Values estimated by a neural network for real and hypothetical materials (not calculations)

Calculations on Ge0.96875Sn0.03125/Si0.78125Ge0.21875 on Si(001) with ML-HSE06 with spin–orbit coupling (remark: this method failed a lab check) yield a valence band offset ΔE_v (positive if lower in Si₀.₇₈₁₂₅Ge₀.₂₁₈₇₅) of 0.9 eV.

With ML-HSE06 with spin–orbit coupling, we obtain for a Ge/AlAs₀.₈₁₂₅Sb₀.₁₈₇₅ heterostructure on a (110) ZnS₀.₇₅Te₀.₂₅ substrate (remark: this method failed a lab check) a valence band offset ΔE_v (positive if lower in AlAs₀.₈₁₂₅Sb₀.₁₈₇₅) of 0.8 eV.